ML-DFT-r2SCAN gives the interface between crystalline Sb₃V and amorphous ZrO₂ (remark: a learned potential made the glass; this method failed a lab check) an effective work function of 4.37 eV.
ML-DFT-HSE06 predicts that F₆FeSrZn (space group P3̄1c) has an electronic permittivity of 2.13.
ML-r²SCAN+rVV10 with HSE06 band edges gives tetragonal NbPd₃(001)/InSe(0001) (P6̄m2) (remark: this method failed a lab check) an electron barrier of 0.35 eV.
ML-DFT-r2SCAN gives Al₂In₂O₅Si₂Te₅ (space group P1) a formation energy of -1.60 eV per atom.
ML-DD-r²SCANH with spin-orbit coupling gives SnGe3Se4 (space group Pm) a predicted band gap of 1.20 eV.
ML-RPBE gives AuMgSrZn₂(100) (space group Imm2) an adsorption energy of H by RPBE of -0.11 eV.
ML-r²SCAN+rVV10 predicts that Hf-Si-Ge-O glass (cation ratio Hf:Si:Ge = 65:22:13) (remark: a learned potential made the glass) has a formation energy of -3.27 eV/atom.
ML-evGW0 predicts that Ag₈O₄Se₉Te₃Tl₈ (space group P2₁/m) has a predicted band gap of 0.65 eV.
ML-r²SCAN+rVV10 with HSE06 band edges predicts that the zinc-blende BeTe(100)/trigonal MgBr₂(0001) interface has a valence offset (film less substrate) of 3.28 eV.
ML-r²SCAN with HSE06 band edges gives CoGa/β-Ga₂O₃(100) (remark: this method failed a lab check) an electron barrier of 0.39 eV.
ML-r²SCAN+rVV10 predicts that niobium lanthanum germanium oxide glass (La/(Nb+La+Ge) = 0.43, Ge/(Nb+La+Ge) = 0.13) (remark: a learned potential made the glass) has a Young's modulus of 76 GPa.
ML-r²SCAN+rVV10 with HSE06 band edges predicts that the rhombohedral NaRhO₂(0001)/tetragonal BaTe₂(112) interface has a valence offset (film less substrate) of -0.82 eV.